* PbLa5Te4 (lead lanthanum telluride) in I4/m, No. 87: ML-revTPSS formation enthalpy -1.52 eV per atom
* Ni3S4O8 in P4332, No. 212: ML-r2SCAN predicted energy gap 1.57 eV
* Fe0.74Ta0.14Si0.12 glass: ML-r2SCAN (remark: a learned potential made the glass) gravimetric density 9.18 g cm⁻³
* amorphous Zr0.61Y0.26Ta0.13O1.94: ML-r²SCAN+rVV10 (remark: a learned potential made the glass) formation energy per atom (E_form) -3.65 eV per atom
* Hg0.4375Zn0.25Cd0.3125Se/Zn0.4375Cd0.5625Se0.1875Te0.8125, coherently strained to (001)-oriented ZnTe: ML-HSE06 + SOC (remark: this method failed a lab check) VBO (Hg0.4375Zn0.25Cd0.3125Se − Zn0.4375Cd0.5625Se0.1875Te0.8125) -0.44 eV
* BeAg2SiTe4 in I-4, No. 82, point defect H_i: an ML model of the study of a defect (r²SCAN, against HSE06's band edges) (remark: further charges may be stable) energy of formation of the defect with the Fermi energy at the gap centre, in the growth limit that favours it 1.53 eV
* K2Sr3Br8 (potassium strontium bromide) in C2/m, No. 12: ML-r²SCAN, averaged at 300 K, over all directions avg. m_h* 7.5 m_0
* CsLi2La3O6 (cesium lithium lanthanum oxide) in P-3m1, No. 164: ML-r²SCAN+rVV10 bulk elastic modulus 78 GPa
* intermetallic Y3Ni3Al in Cmcm, No. 63, (101) surface: ML-r2SCAN surface energy σ 1.35 J/m^2
* Tl3Th4KSe8Cl4 in P21/m, No. 11: ML-r²SCAN+rVV10 predicted energy gap 1.97 eV
* amorphous Al0.87La0.1Ti0.03O1.51: ML-r²SCAN+rVV10 (remark: a learned potential made the glass) formation energy per atom (E_form) -3.30 eV per atom
* intermetallic Ba5Sr5Y3Al3 in P4/m, No. 83: ML-r2SCAN Drude plasma frequency 1.33 eV
* CaSe(100)/Zn2PN3(100) interface: ML-r²SCAN+rVV10 with HSE06 band edges VBO (CaSe − Zn2PN3) 0.63 eV
* SnCd7Al4As4S8 in R3m: ML-r²SCAN+rVV10 shear modulus μ 20.4 GPa
* BaMgBiF (barium magnesium bismuth fluoride) in P4/nmm, No. 129, point defect O_F, in the growth limit that most favours this defect: ML-r²SCAN+rVV10 with HSE06 band edges (remark: further charges may be stable) formation energy with the Fermi level at midgap 1.62 eV
* amorphous Zn63Sn23Fe14 oxide: ML-r2SCAN (remark: a learned potential made the glass) static dielectric constant 14.2
* amorphous Si71Lu29 oxide: ML-r²SCAN+rVV10 (remark: a learned potential made the glass) gravimetric density 4.14 g cm⁻³
* Ba3P14(011) on Bi2O2Se(112): ML-r²SCAN+rVV10 (remark: this method failed a lab check) W_sep 0.43 J/m^2
* amorphous Si60Al33Sc7 oxide: an ML model of a learned potential specific mass 2.44 g cm⁻³
* Na3Li3As2 in Cmce, (310) surface: ML-RPBE ΔE_H (RPBE) 0.31 eV
* Na4ScIr3S8 (sodium scandium iridium sulfide) in R-3m, No. 166: ML-r2SCAN hole effective mass 1.32 m_0
* amorphous SiO2/HfO2 with an oxide layer of 75% B and 25% Hg: ML-r2SCAN (remark: a learned potential made the glass; this method failed a lab check; the HfO2 is largely crystalline) V_t shift -0.569 V
* intermetallic Ca3PdZn in P21/m, No. 11, (10-1) surface: ML-r2SCAN surface energy σ 0.58 J/m^2
* H18C11 in P21/c, No. 14, point defect v_C: ML-DD-RSH-CAM (remark: further charges may be stable) acceptor ionization energy (0/−1) 5.99 eV